Estimates, from a fitted model

Columns: ML-estimated highest phonon frequency [cm-1]; ML-estimated thermal conductivity k [W/(m K)]; ML-estimated volume per atom [Å³]; ML-estimated tensile modulus [GPa]
Ni3Ag4F10 is 480 1.86 12.4 62
SrAgSb2 is 160 12.7 28 61
SrInGeH is 990 2.95 22 72
LuScO3 is 670 3.33 12.0 235
SrC2F10 is 1200 1.56 13.9 22.4
SrSiTeS6 is 530 0.98 24 39.6
Mn3Si2Te5.98Se0.02 is 480 1.72 28 36.1
Na4MgAs2 is 310 1.88 26 34.6
Zn0.62Co2.38O4 is 680 8.7 9.4 203
RbAlH4 is 1800 2.59 17.6 15.4
LuCuP2 is 330 23.1 16.4 135
HfNd3O7 (#63) is 730 1.59 14.6 197
PSBr is 540 2.26 26 19.7
RbNaMoO4 is 910 1.65 17.6 39.9
Fe2.1Ti0.9O4 is 700 3.31 11.1 131
Ba3SrNb2Te9 is 240 0.50 35 37.6
AsSn2 is 140 19.4 25 75
Tb2MgMnO6 is 670 2.63 11.1 219
NaB(CS)4 is 1800 2.59 19.2 17.3
Al1.5Cu0.3Se2.7 is 410 2.41 24 58
MgSb2H12 is 2200 2.35 13.8 17.4
Na4BrO4F is 760 1.40 14.6 47.0
LaSbO4 is 750 3.84 14.3 128
Ca2Co(OH)6 is 3700 2.64 8.9 74
BaKAs (#194) is 160 1.04 35 33.6
Ge3Nd2O9 is 870 2.93 13.5 127
CuAl0.56Ga0.44Te2 is 310 4.22 27 64
Ti(CrO4)2 is 990 3.23 13.9 71
EuAs2H4O4 is 2100 1.90 13.2 39.5
V2Re9S3 is 390 7.9 14.5 264
KMo2O6 is 980 3.19 15.2 54
Li1.8Na0.2O is 590 6.5 8.8 139